Estimates, from a fitted model

For each compound: ML-estimated Young's modulus [GPa]; ML-estimated formation enthalpy [eV atom⁻¹]; ML-estimated Debye temperature [K]
Na2Er: 13.6, 0.09, 150
As₃CsCu₄Mn₂: 63, -0.26, 210
As₂Yb: 98, -0.95, 250
TiTa intermetallic: 83, -0.02, 190
Cr₀.₉Ir₀.₁ intermetallic: 282, 0.02, 500
Ti0.86Nb0.14C: 473, -0.95, 880
NiH₄N₂: 59, -0.21, 460
YO₂C₂: 94, -1.90, 400
Na₀.₉₈Eu₀.₀₂ intermetallic: 4.97, 0.00, 150
Ge₂As₂S: 52, -0.23, 250
Al₅Ni₄Pd intermetallic: 178, -0.70, 440
Zr₀.₇₇Nb₀.₂₃C (zirconium niobium carbide) (Fm-3m): 438, -1.01, 710
H3As2BrO: 16.3, -0.42, 180
Ta0.85Te0.15W0.98: 247, -0.13, 280
Mn₂.₉₈Co₀.₀₂Si (manganese cobalt silicide): 212, -0.27, 490
NbTiCr intermetallic: 140, -0.04, 370
Ti₁.₉₂Bi₀.₀₈CS: 281, -1.31, 690
Ti0.95In0.05: 121, -0.06, 390
Na₂CaGe₄O₁₀: 89, -2.23, 430
Zr₂InN (zirconium indium nitride): 200, -1.20, 400
ZrTa₄Cl₅ (zirconium tantalum chloride): 70, -1.20, 200
C2/c In6Sn5: 43.4, -0.03, 160
LaHo2TaS7: 96, -1.99, 280
ZrCo1.88Si0.04Sn0.96: 192, -0.49, 370